Machine-learning estimates, not calculations

{"compound": "Fm-3m TbAs(100) on Pm-3n W(100)", "method": "surrogate r2SCAN+rVV10", "work of separation W_sep [J/m2]": 2.67}
{"compound": "cubic ScAl3(100)/cubic TiC(100) interface", "method": "surrogate r2SCAN+rVV10", "work of separation W_sep [J/m2]": 2.39}